Machine-learning estimates, not calculations

fluorite CaF2, complex of interstitial Mn and one P atom in place of a host F atom at nearest-neighbour separation; ML-HSE06; energy released by the reaction P_F(+4) + Mn_i(+2) → P_F–Mn_i(+6): -1.62 eV
Y2O3, +2 state of Co_int, bixbyite; estimated r2SCAN; migration enthalpy: 1.07 eV
rhombohedral YOF, Mn interstitial in the +2 charge state; ML-r2SCAN; migration energy: 2.17 eV
BN (F-43m), Be substituting for B adjacent to one Fe atom in place of a host B atom; ML-predicted HSE06 (remark: shallow levels aren't counted); thermodynamic charge transition level (0/-1) from the valence band: 1.58 eV
wurtzite AlN, Al vacancy paired with a N atom at an interstitial site; ML-HSE06 (remark: shallow levels aren't counted); +1/0 thermodynamic level (from VBM): 1.67 eV
zinc-blende GaAs, C_Ga-P_As pair; ML-predicted HSE06; binding energy when E_F lies at the valence band's top: 0.11 eV
Si2N2O (Cmc21), sulfur hopping via vacancies, orthorhombic, on N's site, paired with a vacancy of N, charge +4; ML-predicted r2SCAN; migration barrier: 3.37 eV
germanium, Ta atom at an interstitial site [+1]; ML-estimated HSE06; diffusion barrier: 1.7 eV
silicon, As_Si-Cu_i pair; estimated HSE06 (remark: shallow levels aren't counted); transition level above valence band (+1/0): 0.76 eV
ZnS, interstitial Sn atom carrying total charge 0, zinc-blende; ML-predicted r2SCAN; hopping barrier for long-range diffusion: 0.77 eV
cubic diamond (C), Y replacing a C atom beside substitutional Si on the C sublattice; ML-estimated HSE06 (remark: shallow levels aren't counted); (0/-1) level measured from the valence band maximum: 3.87 eV
HfSiO4 (I41/amd), migration of interstitial Mo, zircon-type, charge +6; ML-predicted r2SCAN; diffusion barrier: 1.39 eV
SnO (P4/nmm), Fe on interstitial sites in charge state 0, tetragonal; ML-predicted r2SCAN; migration barrier: 0.63 eV
sapphire (Al2O3), C substituting for Al directly beside W substituting for Al; surrogate HSE06; reaction energy gain for C_Al(0) + W_Al(+1) → C_Al–W_Al(+1): 1.58 eV
β-Ga2O3, complex of Mo on the Ga site and a Fe_i interstitial; ML-HSE06 (remark: shallow levels aren't counted); +1/0 level, VBM-referenced: 3.78 eV
zinc-blende GaSb (F-43m), Ti in place of one Ga atom beside a Si_Ga substitution; ML-predicted HSE06 (remark: shallow levels aren't counted); E(+2/0) − E_VBM: 0.74 eV
InGaZnO4 (P2/m), K_Ga-W_In complex, an ordered alloy; ML-estimated HSE06 (remark: shallow levels aren't counted); ε(+3/+2) measured down from the conduction band edge: 2.81 eV
hexagonal GaN, B atom occupying a Ga site next to a Se_N substitution; ML-HSE06; binding energy at E_F = the conduction band's bottom: 0.83 eV
quartz-type GeO2, interstitial H atom carrying total charge -1; estimated r2SCAN; migration energy: 0.67 eV
monoclinic ZrO2, complex of substitutional I on the O site and an empty Zr lattice site at nearest-neighbour separation; estimated HSE06 (remark: shallow levels aren't counted); ε(-1/-3) referenced to the valence band edge: 2.44 eV
c-In2O3, La_In-Si_In pair; ML-HSE06; binding energy for La_In(+1) + Si_In(+1) → La_In–Si_In(+2): 0.48 eV
polar orthorhombic HfO2, B_Hf-N_O pair; ML-predicted HSE06; fixed-charge binding energy (q = -2): 0.18 eV
zinc-blende GaP, complex of hafnium substituting for gallium and a carbon interstitial; estimated HSE06; binding energy evaluated at the conduction band's bottom: 1.46 eV
zinc-blende AlAs, Ag_Al-Ta_Al complex; estimated HSE06 (remark: shallow levels aren't counted); ε(-1/-2) referenced to the valence band edge: 2 eV
4H-SiC, nearest-neighbor pair of a nitrogen interstitial and substitutional hafnium on the carbon sublattice; ML-HSE06; binding energy (attraction positive) for Hf_C(0) + N_i(0) → Hf_C–N_i(0): 0.92 eV
wurtzite ZnO (P63mc), nearest-neighbour pair of Ga at a site normally held by Zn and Y substituting for Zn; ML-predicted HSE06; binding energy (attraction positive) for Ga_Zn(+1) + Y_Zn(+1) → Ga_Zn–Y_Zn(+2): -0.43 eV
rutile SnO2, nearest-neighbour configuration of In on the Sn sublattice and P at a site normally held by Sn; surrogate HSE06 (remark: shallow levels aren't counted); +1/0 thermodynamic level below the CBM: 2.36 eV
A-type La2O3, C replacing a La atom paired with interstitial Li; estimated HSE06; stabilization energy of the pair in C_La(-4) + Li_i(+1) → C_La–Li_i(-3): 1.63 eV
rock-salt MgO, substitutional phosphorus on the oxygen sublattice beside fluorine on the oxygen site; estimated HSE06 (remark: shallow levels aren't counted); distance of the +1/0 level below the conduction band: 4.12 eV
HfZrO4 (Pc), first-neighbour pair formed by the W_Hf substitutional defect and Na substituting for Hf, an ordered alloy; ML-HSE06; fixed-charge binding energy (q = -3): 0.12 eV
tetragonal SrTiO3, nearest-neighbor pair of a Cr interstitial and La on the Sr site; surrogate HSE06 (remark: shallow levels aren't counted); transition level above valence band (+5/+4): 0.32 eV
cubic ZnTe, nearest-neighbour pair of Te at an interstitial site and W at a site normally held by Zn; ML-estimated HSE06; energy released by the reaction W_Zn(-1) + Te_i(0) → W_Zn–Te_i(-1): 0.64 eV